# Surrogate-model predictions

Calculations on LaAgGaTaO6 (F-43m) with ML-DD-r2SCANH with spin-orbit coupling yield a predicted E_gap of 5.1 eV.

Calculations on Pt3Sn(111) on ZnGa2O4(001) (spinel structure) with ML-r2SCAN+rVV10 with HSE06 band edges yield a Schottky barrier Φn of 1.5 eV.